Neural-network predictions for materials that may not exist (not first-principles results)

When AlCrNiPt intermetallic (Pmmm) is calculated with ML-r2SCAN meta-GGA, the reflectance (450 nm) is 54.6 %.

We ran ML-r2SCAN meta-GGA on In8Ga2PdRh (Pmma) and found that its reflectance (450 nm) is 72.6 %.

We ran ML-r2SCAN meta-GGA on CaMg17Al2Ga3Au (Fdd2) and found that its reflectance (450 nm) is 81.1 %.

When Ca2P5Al5 (Pmmm) is calculated with ML-r2SCAN meta-GGA, the reflectance (450 nm) is 35.8 %.